Learned estimates of DFT results for known or invented materials (not simulated directly)

| compound | space group | system | functional | remark | result |
|---|---|---|---|---|---|
| NiGa on Si(001) | - | - | ML-r²SCAN with HSE06 band edges | this method failed a lab check | Schottky barrier to the conduction band 0.54 eV |
| Ti₂CuAs | P2₁/m | (10-1) surface | ML-r2SCAN | - | work function 4.02 eV |